Machine-learning estimates, not calculations

{"compound": "antiperovskite Sr₃BiN (110) with a tetragonal chromium dioxide (100) overlayer", "method": "surrogate r²SCAN+rVV10", "remark": "this method failed a lab check: work of separation", "work of separation W_sep [J m-2]": 1.99}
{"compound": "fcc palladium (100) with an orthorhombic FeAl₃Si₂ (100) overlayer", "method": "surrogate r²SCAN+rVV10", "work of separation W_sep [J m-2]": 4.53}